Properties predicted by machine learning for known or invented materials.

Task: estimate the ML-DD-RSH-CAM result for the Si_i defect in cubic Al2S5Si [P213, cubic] (remark: further charges may be stable).
Answer: (0/+1) donor level above the valence band 2.60 eV

Q: What does ML-r²SCAN with HSE06 band edges give for N on H's site in KBa11Ru4H24O3F [P4/m] (remark: further charges may be stable)?
A: The (0/+1) donor level above the valence band is 0.94 eV.

Q: What does ML-r²SCAN with HSE06 band edges give for Tb on Pb's site in Pb3GeO5 [P21] (remark: further charges may be stable; 4f levels left out)?
A: The (0/+1) donor level above the valence band is 3.17 eV.

Q: What does ML-DFT-HSE06 give for the Si_Al defect in orthorhombic AgAlO2 (silver aluminum oxide) [Pna21, orthorhombic] (remark: further charges may be stable)?
A: The (0/+1) donor level above the valence band is 2.41 eV.

Q: What does ML-r²SCAN with HSE06 band edges give for the H_i defect in monoclinic Ag2In2SSe3 [C2, monoclinic] (remark: further charges may be stable)?
A: The (0/+1) donor level above the valence band is 1.11 eV.

Task: estimate the ML-DFT-HSE06 result for interstitial Ag in AgYS2 [Pna21] (remark: further charges may be stable).
Answer: (0/+1) donor level above the valence band 2.62 eV

Task: estimate the ML-r²SCAN with HSE06 band edges result for the P_Se defect in hexagonal FLaSe [P63/mmc, hexagonal] (remark: further charges may be stable).
Answer: (0/+1) donor level above the valence band 0.81 eV

Q: What does ML-r²SCAN with HSE06 band edges give for the N_O defect in rhombohedral LiO6SbW [R3, rhombohedral] (remark: further charges may be stable)?
A: The (0/+1) donor level above the valence band is 1.56 eV.

Q: What does ML-r²SCAN with HSE06 band edges give for interstitial O in NbO(SbO4) [P4/n] (remark: further charges may be stable)?
A: The (0/+1) donor level above the valence band is 2.03 eV.

Q: What does ML-DFT-HSE06 give for the Va_S defect in cubic CdS (cadmium sulfide) [F-43m, cubic] (remark: further charges may be stable)?
A: The (0/+1) donor level above the valence band is 1.40 eV.

Q: What does ML-DFT-HSE06 give for the Br_Se defect in orthorhombic CuIn2Rb5Se4Te5 [P212121, orthorhombic] (remark: further charges may be stable)?
A: The (0/+1) donor level above the valence band is 1.00 eV.

Task: estimate the ML-DFT-HSE06 result for the Va_Ti defect in orthorhombic TiO2 (titanium oxide) [Pca21, orthorhombic] (remark: further charges may be stable).
Answer: (0/+1) donor level above the valence band 1.13 eV

Task: estimate the ML-DD-RSH-CAM result for Cd on Te's site in ZnCdTe2 [Pmc21] (remark: further charges may be stable).
Answer: (0/+1) donor level above the valence band 1.27 eV

Task: estimate the ML-DFT-HSE06 result for In on La's site in SrLaAgSe2S [Cmcm] (remark: further charges may be stable).
Answer: (0/+1) donor level above the valence band 0.21 eV

Q: What does ML-r²SCAN with HSE06 band edges give for the Cu_Mg defect in monoclinic MgWO4 (magnesium tungsten oxide) [P2/c, monoclinic] (remark: further charges may be stable)?
A: The (0/+1) donor level above the valence band is 1.26 eV.

Q: What does ML-DFT-HSE06 give for interstitial S in C4H6O2S4 [P-421m] (remark: further charges may be stable)?
A: The (0/+1) donor level above the valence band is 0.50 eV.

Task: estimate the ML-DD-RSH-CAM result for Zr on La's site in LaRhO3 [Pnma] (remark: further charges may be stable).
Answer: (0/+1) donor level above the valence band 2.27 eV

Task: estimate the ML-r²SCAN with HSE06 band edges result for the Va_As defect in hexagonal SrCuAs (strontium copper arsenide) [P63/mmc, hexagonal] (remark: further charges may be stable).
Answer: (0/+1) donor level above the valence band 0.48 eV

Task: estimate the ML-DFT-HSE06 result for the Ga_Sr defect in orthorhombic SrGa2O4 (strontium gallium oxide) [Pnma, orthorhombic] (remark: further charges may be stable).
Answer: (0/+1) donor level above the valence band 3.23 eV

Q: What does ML-r²SCAN with HSE06 band edges give for Nb on W's site in Sr3WO6 [R-3] (remark: further charges may be stable)?
A: The (0/+1) donor level above the valence band is 1.02 eV.

Task: estimate the ML-DD-RSH-CAM result for the H_i defect in tetragonal AsIn2P [P-4m2, tetragonal] (remark: further charges may be stable).
Answer: (0/+1) donor level above the valence band 0.94 eV

Q: What does ML-DFT-HSE06 give for the Va_O defect in monoclinic CaAl2O4 (calcium aluminum oxide) [P21/c, monoclinic] (remark: further charges may be stable)?
A: The (0/+1) donor level above the valence band is 3.74 eV.

Q: What does ML-r²SCAN+rVV10 with HSE06 band edges give for Mg on Sr's site in Sr2GaAlSe5 [Cmc21] (remark: further charges may be stable)?
A: The (0/+1) donor level above the valence band is 0.24 eV.

Task: estimate the ML-DFT-HSE06 result for interstitial S in Sb2SiS6 [Fdd2] (remark: further charges may be stable).
Answer: (0/+1) donor level above the valence band 0.61 eV